Q: What does ML-r2SCAN+rVV10 with HSE06 band edges give for the Nb2CS2/WSSe monolayer (Se side down) junction (remark: this method failed a lab check)?
A: The electron barrier is 1.97 eV.

Q: What does ML-r2SCAN+rVV10 give for BaLaPd2Sb2 [P4mm, no. 99]?
A: The predicted band gap is 0.00 eV.

Q: What does ML-GW (G₀W₀@r2SCAN) give for gadolinium trihydride [R-3c, no. 167]?
A: The predicted band gap is 1.37 eV.

Task: estimate the ML-r²SCAN result for LiMg2AlS4 [Pm-3, no. 200] (at 300 K).
Answer: isotopically pure lattice thermal conductivity 10.0 W/(m K)

Q: What does ML-HSE06 give for Zn16ReSi15N32 [P1, no. 1]?
A: The predicted band gap is 1.85 eV.

Q: What does ML-r²SCAN give for amorphous SiO2/HfO2 with an oxide layer of Ra (remark: a learned potential made the glass; this method failed a lab check; the HfO2 is largely crystalline)?
A: The threshold shift is -1.120 V.

Q: What does ML-r2SCAN+rVV10 give for non-crystalline (ZnO)0.639(B2O3)0.19(Ga2O3)0.17 (remark: a learned potential made the glass)?
A: The formation energy is -1.99 eV/atom.

Q: What does ML-r²SCAN give for CaPd2In5 [Immm]?
A: The plasma frequency is 4.98 eV.

Task: estimate the ML-r²SCAN result for Os3Hf on top of a-ZrO2 (remark: a learned potential made the glass).
Answer: unrelaxed work of separation 3.52 J/m²

Task: estimate the ML model of a learned potential result for amorphous Si54Mg27Y10Sc9 oxide.
Answer: density 2.90 g/cm³

Q: What does ML-r2SCAN with HSE06's shift give for amorphous Hf42La33Si25 oxynitride with 50% N (remark: a learned potential made the glass; this method failed a lab check)?
A: The predicted Tauc gap is 3.52 eV.

Q: What does ML-r²SCAN give for La2Ni4SnP3 [P-4m2, no. 115]?
A: The energy of formation is -0.91 eV per atom.